| Compound | Symmetry | Functional | Result |
|---|---|---|---|
| orthorhombic Sc2Se2S | Fddd | ML-DFT-r2SCAN | ε∞ (r2SCAN) 8.1 |
| monoclinic Cu3Ag2Sc4 | C2/m | ML-DFT-r2SCAN | estimated band gap 0.00 eV |